{"compound": "LiRhS2", "space_group": "R-3m", "method": "ML-DFT (r2SCAN)", "r2SCAN-calculated ε_inf": 10.6}
{"compound": "glassy Nb0.53Ge0.31Sn0.1Si0.06Ox", "method": "ML-r2SCAN+rVV10", "remark": "a learned potential made the glass", "E_form [eV atom⁻¹]": -2.42}
{"compound": "Ba8Li2Ag6Te3SeS12", "space_group": "C2", "method": "ML-DFT (r2SCAN)", "remark": "without LO-TO splitting", "highest-frequency Γ mode without LO–TO splitting [cm-1]": 369}
{"compound": "LaSO5H", "space_group": "P2_1/c", "method": "ML-DFT (r2SCAN)", "CBM effective mass [m_e]": 20.5}
{"compound": "C4H12SnO9", "space_group": "F-43m", "method": "ML-r2SCAN+U+rVV10", "predicted band-gap energy [eV]": 4.91}
{"compound": "film of ScGa on InGaAs2(001)", "method": "ML-DFT (r2SCAN)", "interface energy [J/m^2]": -0.48}
{"compound": "glassy Hf0.72Ca0.28Ox", "method": "ML-r2SCAN+rVV10", "remark": "a learned potential made the glass", "modulus of elasticity in tension [GPa]": 122}
{"compound": "NaLi2Hg2Zn7In3S15", "space_group": "Cm", "method": "ML-hybrid DFT (HSE06)", "predicted band-gap energy [eV]": 2.27}